Estimated by a model fitted to DFT

surrogate r2SCAN+rVV10 gives R-3c Ga2O3(0001) on Pnma ThS2(001) an ideal work of separation (W_sep) of 1.4 J/m2.
surrogate r2SCAN+rVV10 gives a body-centered cubic W(100)/orthorhombic Ti3B4(001) stack an ideal work of separation (W_sep) of 7.2 J/m2.
surrogate r2SCAN+rVV10 gives a tetragonal Pt2Si(101)/monoclinic LaNbO4(010) stack (remark: this method failed a lab check: work of separation) an ideal work of separation (W_sep) of 0.6 J/m2.
surrogate r2SCAN+rVV10 predicts that a cubic LaNi2(100)/cubic Rb2TeCl6(100) stack (remark: this method failed a lab check: work of separation) has an ideal work of separation (W_sep) of 2.5 J/m2.
surrogate r2SCAN+rVV10 gives an orthorhombic HfTe5(010)/cubic PrH2(111) stack an ideal work of separation (W_sep) of 1 J/m2.
surrogate r2SCAN+rVV10 predicts that a body-centered cubic Na(110)/trigonal SrMg2Sb2(0001) stack (remark: this method failed a lab check: work of separation) has an ideal work of separation (W_sep) of 0.5 J/m2.
surrogate r2SCAN+rVV10 predicts that Hf(0001) bonded to MoC(10−11) (remark: this method has passed no lab check, and failed one on pairs that react) has a separation work of 4.6 J/m2.
surrogate r2SCAN+rVV10 gives P42/mnm GeO2(100) on P42/ncm AuI(001) an ideal work of separation (W_sep) of 0.2 J/m2.